Source of all values: a machine-learned model estimating the named method's output, not calculations or measurements. Some random noise has been added.

According to ML-estimated HSE, the binding energy (positive if they attract) (between neutral defects) for a Zr substitutional complexed with a Sc substitutional (ZrSi–ScSi) in Si equals 2.08 eV.
Our ML-estimated HSE estimate of the incremental interstitial binding energy for the As4V complex in silicon-I with the Co_i defect attached (remark: all defects neutral) is 2.3 eV.
The table lists the ML-estimated HSE capture energy (drop in energy on adding one neutral interstitial to the neutral cluster) for the Al_i defect added to a single GaV defect in silicon as 5.12 eV.
Estimated pairing energy (positive if bound) for neutral pair from neutral constituents for a Hf<sub>Si</sub>-Au<sub>i</sub> pair in zinc-blende SiGe (F-43m, cubic, ordered arrangement of the alloy atoms) (ML-estimated HSE): 2.1 eV.
Applied to the complex formed when fluorine at an interstitial site joins a monovacancy with two Se substituted in its first shell in diamond cubic Si (Fd-3m, No. 227), ML-estimated HSE gives the sequential binding energy (energy with which the preformed neutral cluster holds one further neutral interstitial) as 3.1 eV.
Going by ML-estimated HSE, the incremental interstitial binding energy for the CV cluster in α-germanium after capturing a single sulfur interstitial (remark: all defects neutral) should be 3.8 eV.
Turning to a complex of a substitutional Ti dopant and a Cr interstitial defect (Ti_Ge–Cr_i) in α-Ge, the ML-estimated HSE E_bind (neutral defects, positive if bound) amounts to 1.7 eV.
If ML-estimated HSE is used for a vacancy decorated with one In and three Bi on adjacent substitutional sites in Ge, the resulting total neutral-cluster binding energy is 5.71 eV.
For a substitutional arsenic impurity at the germanium site complexed with a substitutional beryllium impurity at the germanium site in zinc-blende Si₀.₅Ge₀.₅ (ordered alloy), the ML-estimated HSE binding energy (positive if they attract) (between neutral defects) is 1.3 eV.
Q: What is the ML-estimated HSE interstitial trapping energy for diamond cubic silicon containing a single oxygen interstitial attached to the dopant-decorated vacancy Bi4V (remark: all defects neutral)? A: 0.8 eV.
